Surrogate-model predictions for possibly hypothetical materials (not calculations):

Calculations on InLi₃O₃ [R3̄] with ML-r²SCAN and r²SCAN+rVV10 yield an electronic contribution to the dielectric constant of 3.3.

Calculations on Al₆Ba₆O₁₈SrZr [R3̄] with ML-HSE06 yield an electronic contribution to the dielectric constant of 3.1.

Calculations on AlCl₄Hg₂Tl [P2₁] with ML-r²SCAN+rVV10 yield an effective mass of electrons of 0.5 m0.

With ML-r²SCAN+rVV10, we obtain for ClGaPo [Pnnm] a mh* of 0.5 m0.